Estimates for ideal, clean interfaces

P63/mmc Ru(10-10) on R-3c Ni3C(10-14); surrogate r2SCAN+rVV10; work of separation 4.5 J/m²
Pm-3m TiRu(111) on P63mc MoN(11-20); surrogate r2SCAN+rVV10; work of separation 4.03 J/m²
Pm-3m VRh3 (100)/I4_1/a calcium molybdate (001) interface; surrogate r2SCAN+rVV10 (remark: this method failed a lab check: work of separation); work of separation 2.14 J/m²
Fd-3m TiW (100) [bcc (100)]/Cmcm zirconium disilicide (010) interface; surrogate r2SCAN+rVV10; work of separation 4.43 J/m²
TiSi-terminated Mn5Si3-type pentatitanium trisilicide (0001)–nickel (001) interface; surrogate r2SCAN+rVV10 (remark: this method has passed no lab check, and failed one on pairs that react); work of separation 4.44 J/m²
P-3m1 BaMg2P2 (10-11)/P4_2/nmc zirconia (100) interface; surrogate r2SCAN+rVV10; work of separation 1.07 J/m²
Cmcm scandium monogermanide (111)/Pnma neodymium gallate (001) interface; surrogate r2SCAN+rVV10 (remark: this method failed a lab check: work of separation); work of separation 1.9 J/m²
P6_3/mmc V2GaC (10-10)/Ibam Ba2ZnBi2 (110) interface; surrogate r2SCAN+rVV10 (remark: this method failed a lab check: work of separation); work of separation 0.84 J/m²
P6_3mc zinc sulfide (0001)B/P6_3/mmc Zr2N2S (0001) interface; surrogate r2SCAN+rVV10; work of separation 0.55 J/m²
F-43m NiMnSb (100)/Cmc2_1 rubidium trisulfide (100) interface; surrogate r2SCAN+rVV10 (remark: this method failed a lab check: work of separation); work of separation 1.56 J/m²
P4_2/mnm magnesium fluoride (100)/P4/nmm bismuth oxyfluoride (001) interface; surrogate r2SCAN+rVV10; work of separation 0.62 J/m²
P6/mmm LaZn5 (0001)/Pm-3m ScRh3 (110) interface; surrogate r2SCAN+rVV10; work of separation 3.81 J/m²
P2_12_12 Pd7Se4 (110)/Pnma TcP3 (100) interface; surrogate r2SCAN+rVV10 (remark: this method failed a lab check: work of separation); work of separation 2.33 J/m²
Pnma iridium monosilicide (010)/Fm-3m cobalt disilicide (111) interface; surrogate r2SCAN+rVV10; work of separation 3.09 J/m²
C2/m tantalum diantimonide (10-1)/P6_3/mmc carbon (0001) interface; surrogate r2SCAN+rVV10; work of separation 0.33 J/m²
P6_3/mmc Mo2GaC (0001)/I4/mcm ditantalum silicide (101) interface; surrogate r2SCAN+rVV10; work of separation 4.88 J/m²